## HfO2–TiSc interface
ML-r2SCAN results
remark: a learned potential made the glass; this method failed a lab check
effective work function: 3.38 eV

## La3Ni3AsP2O18 in P6322, Fe substituting for Ni
ML-r²SCAN with HSE06 band edges results
remark: further charges may be stable
(0/-1) thermodynamic transition level above the valence band edge: 3.34 eV

## Al2O3–crystalline Ti3TlC4 interface
ML-r2SCAN results
remark: a learned potential made the glass; this method failed a lab check
effective work function: 3.88 eV

## (321) Pu3Sb4 surface in I-43d
ML-r²SCAN+rVV10 results
electron work function: 4.00 eV

## Ba6Ca8Zn3In2Si5 in P-31m
ML-PBEsol results
resistivity ρ at 300 K: 151 μΩ cm

## C6H5O2Br in P-1
ML-r²SCAN+rVV10 results
me*: 4.2 m0

## amorphous Ga94Zr6 oxide
ML-r²SCAN with HSE06's shift results
remark: a learned potential made the glass; this method failed a lab check
predicted Tauc gap: 3.57 eV

## Zr6ZnGa2 in P-62m
ML-r2SCAN results
shear modulus of elasticity: 57 GPa

## Ge/In0.0625Al0.3125Ga0.625As on InP(001)
ML-HSE06 + spin-orbit coupling results
remark: this method failed a lab check
band offset VBM(Ge) − VBM(In0.0625Al0.3125Ga0.625As): 0.69 eV

## SiAs9 in C2/m
ML-r2SCAN results
r2SCAN-BTE orientationally averaged lattice thermal conductivity at 300 K in the isotopically pure limit: 7.4 W/mK

## La3AuO in Cmcm
ML-r²SCAN+rVV10 results
predicted VBM–CBM gap: 0.00 eV

## Ag2CdSnS4 in I-42m, Sn on Ag's site
ML-HSE06 results
remark: further charges may be stable
(+1/0) thermodynamic transition level above the valence band edge: 1.30 eV

## TbMg (110) (Pm-3m) on top of K2O (110) (Fm-3m), coincidence cell 3
ML-r²SCAN+rVV10 with HSE06 band edges results
remark: this method failed a lab check; 4f levels left out
n-type Schottky barrier height: 0.24 eV

## GaAs/In0.3125Ga0.6875As0.3125P0.6875 heterojunction, pseudomorphic on In0.125Ga0.875As(001)
ML-HSE06 + spin-orbit coupling results
remark: this method failed a lab check
band offset VBM(GaAs) − VBM(In0.3125Ga0.6875As0.3125P0.6875): 0.25 eV

## NaSbO3/YLuO3 heterojunction, pseudomorphic on SrTiO3(001)
an ML model of a dielectric-dependent hybrid + spin-orbit coupling results
remark: this method failed a lab check
band offset CBM(YLuO3) − CBM(NaSbO3): 3.95 eV

## Te2Mo3Se2 in R-3m
ML-r2SCAN results
direction-averaged coefficient of linear thermal expansion (CLTE) at 300 K: 12.0 ×10⁻⁶ K⁻¹

## Bi (0001) contact to 1L-SnSe2
ML-r²SCAN+rVV10 with HSE06 band edges results
remark: this method failed a lab check
n-type Schottky barrier height: 0.11 eV

## BaI2 (100) (Pnma) deposited on AlP (100) (F-43m), coincidence cell 2
ML-r²SCAN+rVV10 with HSE06 band edges results
band offset VBM(BaI2) − VBM(AlP): -0.62 eV

## (010) Mn3Ni surface in Pmmn
ML-r2SCAN results
electron work function: 4.21 eV

## Os (0001)–4H-type SiC (10−10) interface
ML-r²SCAN+rVV10 with HSE06 band edges results
n-type Schottky barrier height: 1.83 eV

## 76.2SnO2·5.8Ga2O3·10.6WO3·7.4GeO2 glass
ML-r²SCAN+rVV10 results
remark: a learned potential made the glass
Young's modulus: 113 GPa

## Sc4HfAg3 in P4/mmm
ML-r2SCAN results
plasma energy: 3.67 eV

## LiGaGeSe4 in I-4
ML-r²SCAN+rVV10 results
remark: without LO-TO splitting
highest optical phonon frequency at Γ: 339 cm^-1

## Sr2B2O5 (101) (P21/c) deposited on Sr3As4 (110) (Fdd2)
ML-r²SCAN+rVV10 with HSE06 band edges results
band offset VBM(Sr2B2O5) − VBM(Sr3As4): -3.33 eV

## HfW2C2 in Immm, neutral C vacancy, C-rich
ML-r2SCAN results
defect formation enthalpy ΔHf: 1.44 eV

## Mg5CuV12O36 in P-1
ML-r2SCAN results
shear modulus of elasticity: 39.8 GPa

## Al2O3–Ta3Ga interface
ML-r2SCAN results
remark: a learned potential made the glass
unrelaxed work of separation: 1.70 J m-2

## Nb2CS2 contact to 1L-ZrNCl
ML-r²SCAN+rVV10 with HSE06 band edges results
remark: this method failed a lab check
n-type Schottky barrier height: 1.11 eV

## Ga16BeSi7 in C2/m
ML-PBEsol results
shear modulus of elasticity: 28.5 GPa

## amorphous Sr57Si43 oxide
ML-r²SCAN+rVV10 results
remark: a learned potential made the glass
density: 3.80 g/cm3

## Ce (001)–PbO (001) interface
ML-r²SCAN+rVV10 with HSE06 band edges results
n-type Schottky barrier height: 0.27 eV

## BaGeP2 in P41212, (101) surface
ML-r2SCAN results
γ_surf: 0.57 J m-2